Crystal  Symmetry  Method  Bulk modulus [GPa]
Pr₄NSe₃Cl₃  P6₃mc, No. 186  ML-DFT-r2SCAN  58
RhGaTe  I4132  ML-DFT-r2SCAN  98
Cu₅Y  P6/mmm, No. 191  ML-DFT-r2SCAN  123
Lu₂BaO₄  P4₁22, No. 91  ML-DFT-r2SCAN  125
AgPt₆Mg₅  Immm, No. 71  ML-DFT-r2SCAN  145
KCuAsO4  Cmce  ML-DFT-r2SCAN  38
Rh₆GaZnAl₇Ca₂  R3̄, No. 148  ML-DFT-r2SCAN  104
Al₄MgAg₂  Cmmm, No. 65  ML-DFT-r2SCAN  77
Ac₅Se₂  C2/c, No. 15  ML-DFT-r2SCAN  35
Hg₄Ti₃Si₄  Immm, No. 71  ML-DFT-r2SCAN  95
Pd₂EuSr  R3m, No. 160  ML-r2SCAN+rVV10  41
CdNiS₂  P3m1, No. 156  ML-DFT-r2SCAN  73